ZrTa on amorphous HfO2 was studied in ML-r2SCAN (remark: a learned potential made the glass), where its unrelaxed work of separation equals 3.50 J/m². Within ML-r2SCAN, the crystalline MoPtC2/a-Al2O3 interface, with 4.5 O/nm² at the interface (remark: a learned potential made the glass) is found to have an unrelaxed work of separation of 2.16 J/m². Within ML-r2SCAN, the MgSc/a-ZrO2 interface, with 4.5 O/nm² at the interface (remark: a learned potential made the glass) is found to have an unrelaxed work of separation of 4.02 J/m². Within ML-r2SCAN, the crystalline Zr3HfN4/a-ZrO2 interface, with 2 O/nm² at the interface (remark: a learned potential made the glass) is found to have an unrelaxed work of separation of 4.36 J/m².